Q: What does ML-r2SCAN+U give for Nd6Ti4FeS6O12 in P21 (remark: 4f moments left out)?
A: The log moment slope with log volume is 0.1.